* Hf₈Hg₆N₅ in P3̄m1, no. 164: ML-r²SCAN estimated bandgap energy 0.00 eV
* Al₁₄Co₆Cu₃Ni₇ in Pm, no. 6: ML-r2SCAN+rVV10 estimated bandgap energy 0.00 eV
* GdNb₁₅O₃₂ in Immm, no. 71: ML-r²SCAN E_f -2.85 eV/atom
* melt-quenched amorphous tungsten boron oxynitride (B/(W+B) = 0.04, N/(N+O) = 0.17): ML-r2SCAN with HSE06's shift (remark: a learned potential made the glass; this method failed a lab check) estimated E_Tauc 3.48 eV
* O-terminated diamond (001) with a Pt₃Si overlayer: ML-r2SCAN with HSE06 band edges (remark: this method failed a lab check) n-type Schottky barrier 3.04 eV
* CdZnTe₂ (110) with a VN overlayer: ML-r²SCAN interface energy 0.91 J/m^2
* La₃Cu₁₁(012) surface in Immm, no. 71: ML-r²SCAN workfunction 3.23 eV
* Y₄Zn₃In₄Pd(101̄0) surface in P6̄2m, no. 189: ML-r²SCAN r2SCAN E_ad(CO) -1.85 eV